Crystal  Space group  Theory  Reflectance (650 nm) [%]
Ca₃PdZn₈  R-3m  ML-r2SCAN  74.0
La3YPd2  Pmc21  ML-r2SCAN  60.7
Mg₂Ge₂PdIr₂B₄  Fmmm  ML-r2SCAN  48.4
Sc₂PtPd  P4/mmm  ML-r2SCAN  64.4
Sc₄Pd₂AgZn  R-3m  ML-r2SCAN  51.3
Sc₂RhIrGa₂  Pmc2₁  ML-r2SCAN  49.5
LaGa4  P21/m  ML-r2SCAN  60.8
Sr₃La₃Cu₁₂Si₁₃Au₅  P3m1  ML-r2SCAN  47.0
Ca₂RhPd₃  Fmmm  ML-r2SCAN  57.5
Bi₂TaTe₆  P2/m  ML-r2SCAN+rVV10  50.1
WMo₃Te₄O₄  P-6m2  ML-r2SCAN+rVV10  41.6
ThOs₂Si₂  I4/mmm  ML-r2SCAN  37.9
O-Ti₂NbAl  -  ML-r2SCAN  55.6
Ca₂MnAl₁₁BIr₄  Pm  ML-r2SCAN  50.6
Y₄PtGe₈  Pmm2  ML-r2SCAN  53.0
La4Cu3Au  Pmm2  ML-r2SCAN  65.4
Sc4MnCu5  P4/mmm  ML-r2SCAN  50.8
ScCd₂  Cmcm  ML-r2SCAN  55.4
IrPtGa₄  I4₁/amd  ML-r2SCAN  80.8
W₃PN₂  P6₃/mmc  ML-r2SCAN  58.3
Ca3Sc2NAs6  C2/m  ML-r2SCAN+rVV10  39.5
TiV₂Mo₃B₄  Amm2  ML-r2SCAN  56.5
Mn₂CoIr  P4/mmm  ML-r2SCAN  56.6
Ti5NbSn3  P-62m  ML-r2SCAN  53.9
Sc₄ZnTl₂  I4/mmm  ML-r2SCAN  51.6
Nb₁₅Al₃Co₈Pd₁₉  Immm  ML-r2SCAN  60.1
Mg₂Zr₃N₅  Immm  ML-r2SCAN  11.1
Heusler ScPt₂Al  -  ML-r2SCAN  79.4
Ti₂Cu₃Si  P6₃/mmc  ML-r2SCAN  56.4
Ca₂RhGa₂  C2/m  ML-r2SCAN  57.8
Co₂ZrGe  Fm-3m  ML-r2SCAN  48.0
Y₃NGe₂  P-3m1  ML-r2SCAN  47.0